formula  symmetry  functional  ε1 at 633 nm
Th8Ir3Ru12Rh  R-3  ML-r²SCAN  -1.0
Au2ZnGeTe4  I-4  ML-r²SCAN+rVV10  8.6
Sr13Cu2Ag3Au3  P6/mmm  ML-r²SCAN  -9.6
SrCa5LaAg8As2  P3m1  ML-r²SCAN  -2.2
Nb3V8W  P3m1  ML-r²SCAN  3.9
LiThRh2  P4/mmm  ML-r²SCAN  3.7
Ca3Tl4As4O2  I4/mmm  ML-r²SCAN  10.7
Al4AuYSi2  R-3m  ML-r²SCAN  11.0